Estimates, from a fitted model

# ML-estimated coefficient of thermal conductivity [W/(m K)]; ML-estimated Debye temperature [K]; ML-estimated linear expansion coefficient [ppm/K]; ML-estimated atomic volume Ω [Å³]; ML-estimated bulk modulus B [GPa]
SbVSe4 (P-1): 0.99 180 15.0 24.2 32.3
CdGeTe3: 0.64 170 12.0 31.1 31.0
LiSe (I4/mcm): 1.61 260 27.1 19.82 27.6
TbNbI8: 0.57 110 29.4 40.4 11.4
CuTePbO6: 5.7 360 6.7 12.19 135
SiAg2Te3: 0.408 150 11.0 29.2 38.6
Na0.5Ge0.4Zr0.6Pb1.75S4: 0.57 210 15.8 24.2 40.1
Li0.8K1.2O (Fm-3m): 2.82 370 26.9 16.40 40.5
CdNi0.99Pt0.01P: 21.6 300 13.7 15.68 114
Ca4SmAl3O10: 1.93 550 8.1 13.05 121
NaNdTi2O6: 1.95 560 11.0 11.69 158
Cs3SiP7: 1.10 190 24.7 30.0 18.7
Eu3TlSbS5: 0.86 210 16.0 26.3 43.2
Cu3NbS2.3Se1.7: 2.84 270 11.5 21.1 42.8
LiMg0.95Be0.05Sb: 4.90 320 16.0 23.7 36.8
BaGeIn2S6 (R3): 0.84 240 10.9 24.8 37.8